Crystal & Functional & Remark & Formation energy [eV/atom] \\
\hline
a-Hf-Y-B-O-N (cation ratio Hf:Y:B = 53:42:5, N/(N+O) = 0.44) & ML-r²SCAN+rVV10 & a learned potential made the glass & -2.82 \\
amorphous Ta–Cu–Si alloy (72 at.% Ta, 11 at.% Cu and 17 at.% Si) & ML-r²SCAN & a learned potential made the glass & -0.07 \\
amorphous S55Si45 oxide & ML-r²SCAN+rVV10 & a learned potential made the glass & -2.23 \\
amorphous As24Lu8Sb3Si65 & ML-r²SCAN+rVV10 & a learned potential made the glass & -0.02 \\
a-B$_{0.415}$C$_{0.585}$:H (6 at.% H, mass density 2.449 g cm⁻³) & ML-r²SCAN+rVV10 & a learned potential made the glass & 0.40 \\
amorphous nickel-bismuth-tantalum alloy (50 at.% Ni, 25 at.% Bi and 25 at.% Ta) & ML-r²SCAN & a learned potential made the glass & 0.05 \\
a-Cu–Al–N (35 at.% Cu, 12 at.% Al and 53 at.% N) & ML-r²SCAN & a learned potential made the glass & 0.04 \\
amorphous silicon titanium oxide (Ti/(Si+Ti) = 0.47) & ML-r²SCAN+rVV10 & a learned potential made the glass & -3.09 \\
a-AlLaTaO$_x$ (Al:La:Ta = 77:21:2) & ML-r²SCAN+rVV10 & a learned potential made the glass & -3.36 \\
a-Si–Se–S (13 at.% Si, 55 at.% Se and 32 at.% S) & ML-r²SCAN+rVV10 & a learned potential made the glass & -0.13 \\
a-Ti$_{0.64}$Zr$_{0.18}$Ba$_{0.1}$Ge$_{0.08}$O$_x$ & ML-r²SCAN+rVV10 & a learned potential made the glass & -3.28 \\
a-W–Sr–S (18 at.% W, 11 at.% Sr and 71 at.% S) & ML-r²SCAN+rVV10 & a learned potential made the glass & -0.69 \\